Estimated by a model fitted to DFT

La(111) [Fm-3m] with a Cr5B3(112) [I4/mcm] overlayer
functional: ML-estimated r²SCAN+rVV10
work of interfacial separation: 3.53 J m⁻²

ScTe(10-10) [P63/mmc] with a Ta2AlC(0001) [P63/mmc] overlayer
functional: ML-estimated r²SCAN+rVV10
work of interfacial separation: 1.67 J m⁻²

W(110) on a Zr-terminated SrZrO3(010) substrate
functional: ML-estimated r²SCAN+rVV10
remark: this method failed a lab check: a work of adhesion's change between two substrates
work of separation (WoS): 1.86 J m⁻²

Sm2O2Te(103) [I4/mmm] with a FeNi3(110) [Pm-3m] overlayer
functional: ML-estimated r²SCAN+rVV10
remark: this method failed a lab check: work of separation
work of interfacial separation: 1.95 J m⁻²